Machine-learning estimates, not calculations

bulk 2H-Se2W, vanadium hopping between interstitial positions, 2+ charge state / ML-DFT-r2SCAN / migration barrier: 1.48 eV
orthorhombic N2OSi2, carbon hopping between interstitial positions, 2- charge state / ML-estimated DFT-HSE06 / migration barrier: 1.29 eV
zinc-blende AsB, beryllium hopping between interstitial positions, neutral charge state / estimated DFT-r2SCAN / migration barrier: 1.07 eV
HfO2 in Pca21, N migration by the vacancy mechanism, polar orthorhombic, on O's site, paired with a vacancy of O, charge -1 / estimated DFT-r2SCAN / migration barrier: 2.83 eV
InP, carbon hopping between interstitial positions, 4+ charge state / ML-DFT-HSE06 / migration barrier: 1.87 eV
AlAs, bromine hopping between interstitial positions, 1- charge state / ML-DFT-HSE06 / migration barrier: 1.17 eV
α-quartz GeO2, vanadium hopping between interstitial positions, neutral charge state / surrogate DFT-r2SCAN / migration barrier: 1.11 eV
4H-CSi, lutetium–vacancy pair moving on the silicon sublattice, 2- charge state / estimated DFT-r2SCAN / migration barrier: 3.62 eV